# ML estimates for known or invented materials (not simulated directly)

MoUSc4Ca3O15 (space group F-43m, cubic) by ML-r2SCAN -> formation energy -3.3 eV/atom
glassy Nb$_{23}$Sr$_{9.8}$O$_{67.2}$ by ML-r²SCAN+rVV10 (remark: a learned potential made the glass) -> density 4.5 g/cm³
orthorhombic Bi$_2$Cu$_2$O$_5$ (space group Pbcn) by ML-HSE06 -> estimated band gap 2.8 eV
a-HfO$_2$ covered by Ga$_3$Ta by ML-r2SCAN (remark: a learned potential made the glass) -> unrelaxed work of separation 0.9 J/m²
trigonal BiGaTeO$_6$ (space group P312), nitrogen at the oxygen position by ML-r²SCAN with HSE06 band edges (remark: further charges may be stable) -> transition level above valence band (0/-1) 1.1 eV
Cu4SnTe4 (space group C2/m) by ML-r2SCAN -> formation energy -0.1 eV/atom
BiInS (space group Pnma) by ML-r²SCAN+rVV10 -> formation energy -0.4 eV/atom
triclinic C$_{16}$H$_{13}$BrO$_2$ (space group P$\bar{1}$) by ML-r²SCAN+rVV10 -> hole mass 9 m_e
interface between iridium(111) and ditungsten carbide (101) (ζ-Fe2N structure) by ML-r²SCAN+rVV10 (remark: this method failed a lab check) -> work of separation 4.6 J/m²
tetragonal BeSnAs$_2$ (space group I$\bar{4}$2d), palladium at the tin position by ML-r²SCAN with HSE06 band edges (remark: further charges may be stable) -> transition level above valence band (+1/0) 0.1 eV
tetragonal Ag$_2$MgGeTe$_4$ (space group I$\bar{4}$2m) by ML-r²SCAN+rVV10 -> shear modulus 13 GPa
Ca2Cr6Ba (space group P-3), (3-1-21) surface by ML-r2SCAN -> surface energy 0.7 J/m2
orthorhombic Hf$_3$VCuN$_2$ (space group Pmma) by ML-r2SCAN -> estimated band gap 0.0 eV
ScRe2 on AlGaSb2(001) by ML-r²SCAN with HSE06 band edges (remark: this method failed a lab check) -> electron barrier 0.4 eV
hexagonal Ho$_3$Rh$_9$Sn$_3$Si$_2$ (space group P$\bar{6}$2m) by ML-r2SCAN -> formation energy -0.9 eV/atom
TaNi$_2$Se$_3$ in bilayer form by ML-r²SCAN+rVV10 (remark: this method failed a lab check) -> work of separation 0.34 J/m²
tetragonal NaCuInAlTe$_4$ (space group I$\bar{4}$), at T = 300 K by ML-r²SCAN+rVV10 -> isotopically pure lattice thermal conductivity 1.7 W/(m K)
tetragonal Y$_5$ZnSe$_4$(101) (space group I4/m) by ML-r2SCAN -> surface energy 0.9 J/m2
HfFeSiIrRu (space group P4/mmm) by ML-PBEsol -> bulk modulus 248 GPa
MgHgTe2 (space group Pmn21), (010) surface by ML-r2SCAN -> surface energy 0.2 J/m2
Fm-3m Ag(100) on Fmmm Rb2P3(011) by ML-r²SCAN+rVV10 with HSE06 band edges (remark: this method failed a lab check) -> electron barrier 0.8 eV
tetragonal BaMnAsBr(001) (space group P4/nmm), from the bulk band edges by ML-r2SCAN -> ionization energy 4.3 eV
Y2Ta2N3 (space group C2/m) by ML-r2SCAN -> shear modulus 124 GPa
hexagonal neodymium heptatantalate (space group P$\bar{6}$c2) by ML-r2SCAN -> mean lattice thermal conductivity with one isotope of each element at 300 K by the Boltzmann equation in r2SCAN 2.1 W/(m K)